Estimated by a model fitted to DFT

| Crystal | Method | Remark | Ideal work of separation [J m⁻²] |
|---|---|---|---|
| KLaO2(10-14) (R-3m)/GaSb(110) (F-43m) | ML-predicted r²SCAN+rVV10 | - | 0.41 |
| Pm-3m Ca3SnO(110) on I41/a CaWO4(112) | ML-predicted r²SCAN+rVV10 | - | 0.79 |
| Sr(111) on Ti-ended Ti2AlC(0001) (211 MAX structure) | ML-predicted r²SCAN+rVV10 | this method has passed no lab check, and failed one on pairs that react | 1.91 |
| YGe(111) (Cmcm)/Al(100) (Fm-3m) | ML-predicted r²SCAN+rVV10 | - | 1.79 |
| FePt(101) (P4/mmm)/VS4(11-1) (C2/c) | ML-predicted r²SCAN+rVV10 | this method failed a lab check: work of separation | 1.57 |
| BaMoO3(110) (Pm-3m)/CaCd2P2(10-11) (P-3m1) | ML-predicted r²SCAN+rVV10 | this method failed a lab check: work of separation | 0.74 |
| TiRu(110) (Pm-3m)/BeF2(10-11) (P3121) | ML-predicted r²SCAN+rVV10 | this method failed a lab check: work of separation | 1.2 |
| TiS3(001) (P21/m)/Ba3MgNb2O9(11-20) (P-3m1) | ML-predicted r²SCAN+rVV10 | - | 0.4 |
| HoHg(110) (Pm-3m)/ZnCl2(010) (Pna21) | ML-predicted r²SCAN+rVV10 | this method failed a lab check: work of separation | 1.5 |
| Na3OCl(100) (Pm-3m)/Te2SO7(010) (Pmn21) | ML-predicted r²SCAN+rVV10 | - | 0.6 |
| RuAl(110) on HfC(001) (rock salt structure) | ML-predicted r²SCAN+rVV10 | this method has passed no lab check, and failed one on pairs that react | 3.14 |
| Pd(110) (Fm-3m)/SiO2(01-11) (P3221) | ML-predicted r²SCAN+rVV10 | this method failed a lab check: work of separation | 1.35 |